## Y3Ti/a-Al2O3
ML-r2SCAN results
remark: a learned potential made the glass; this method failed a lab check
metal gate effective work function: 3.40 eV

## La6Mg5Bi (space group Cmmm)
ML-r2SCAN results
formation energy: -0.27 eV/atom